A fitted model's guesses for known or invented materials

Task: estimate the ML-r²SCAN+rVV10 result for amorphous Si0.76Al0.13B0.11O1.414N0.31 (remark: a learned potential made the glass).
Answer: density 2.38 g/cm³

Task: estimate the ML-DFT (r2SCAN) result for Ce3MoC (Pm-3m, cubic).
Answer: bulk modulus 81 GPa

Task: estimate the ML model of the study of adsorption in HSE06+D4 (starting from r²SCAN's structures) result for the SrAu2P(100) surface (I-4m2, tetragonal).
Answer: adsorption energy of H by HSE06+D4 -0.33 eV

Task: estimate the ML model of a dielectric-dependent hybrid with spin–orbit coupling result for La0.5Y0.5Sc0.75Lu0.25O3/CaZrO3 on PbZr0.75Sn0.25O3(001) (remark: this method failed a lab check).
Answer: electron barrier from the first layer into the second -0.80 eV

Q: What does ML-DFT (r2SCAN) give for the TaFe5C(001) surface (P4/mmm, tetragonal)?
A: The work function is 4.62 eV.

Q: What does ML-r²SCAN+rVV10 give for TiAl (101) deposited on FeB-type TiSi (210) (remark: this method failed a lab check)?
A: The work of separation is 3.11 J/m².

Task: estimate the ML-r²SCAN+rVV10 result for Fm-3m Pb(110) on Pbcn W2C(101), fit 2 (remark: this method failed a lab check).
Answer: work of separation 2.42 J/m²

Q: What does ML-r²SCAN+rVV10 give for FeTeBr2 (P-1)?
A: The electron effective mass is 1.39 electron masses.

Q: What does ML-DFT (r2SCAN) give for TaRhCu4 (F-43m, cubic)?
A: The bulk modulus is 216 GPa.

Task: estimate the ML-r²SCAN+rVV10 result for KNi4Y16Ge4Te16 (P-6m2, hexagonal).
Answer: formation energy -1.39 eV per atom

Task: estimate the ML-HSE06 with spin–orbit coupling result for the InxGa1−xAs (x = 0.0625)/GaAs1−xPx (x = 0.4375) interface, coherently strained to (001)-oriented GaAs (remark: this method failed a lab check).
Answer: hole barrier from the first layer into the second 0.16 eV

Task: estimate the ML-hybrid DFT (HSE06) result for the (010) surface of YNbO4 (P2/c) (from the bulk band edges).
Answer: ionization energy 8.52 eV

Q: What does ML-hybrid DFT (HSE06) give for FrAsSe2 (C2/c)?
A: The estimated band gap is 2.30 eV.

Q: What does ML-DFT (r2SCAN) give for Th2Mg (I4/mmm, tetragonal)?
A: The plasma frequency is 4.16 eV.

Q: What does ML-r²SCAN with HSE06 band edges give for the v_V defect in RbVO3 (Pbcm, orthorhombic) (in the growth that favours it most) (remark: further charges may be stable)?
A: The formation energy with Fermi level in mid gap is 4.46 eV.

Task: estimate the ML-r²SCAN+rVV10 result for orthorhombic KNbO3 (010) on top of monoclinic ZrS3 (001) (remark: this method failed a lab check).
Answer: work of separation 0.26 J/m²

Q: What does ML-r²SCAN+U give for the V_O^{0} defect in ZnCrP2O7 (P21/c, monoclinic) (O-rich)?
A: The formation energy is 4.47 eV.

Task: estimate the ML-HSE06 with spin-orbit coupling where it matters, over all directions result for Ba2ScNbO6 (Fm-3m) (carriers: electrons).
Answer: electron effective mass 0.70 electron masses

Task: estimate the ML-r²SCAN+rVV10 with HSE06 band edges result for In (101) deposited on antifluorite-type Na2O (111).
Answer: electron barrier 1.45 eV

Q: What does an ML model of a dielectric-dependent hybrid with spin–orbit coupling give for β-Al0.25Ga1.75O3/β-Al1.25In0.25Ga0.5O3 on β-Al1.25In0.5Ga0.25O3(001) (remark: this method failed a lab check)?
A: The hole barrier from the first layer into the second is 0.24 eV.

Task: estimate the ML-r²SCAN+rVV10 result for Pb3As2Te2S4 (R-3m, rhombohedral).
Answer: formation energy -0.35 eV per atom

Task: estimate the ML-r²SCAN0 result for Sr8CrGe7IrF51 (Cm, monoclinic).
Answer: formation energy -3.29 eV per atom

Task: estimate the ML-DFT (r2SCAN) result for CsBa4Pa2BeAs7 (P63/mmc, hexagonal).
Answer: bulk modulus 42.8 GPa

Task: estimate the ML-r²SCAN+rVV10 result for amorphous In12As38Se50 (remark: a learned potential made the glass).
Answer: formation energy -0.17 eV/atom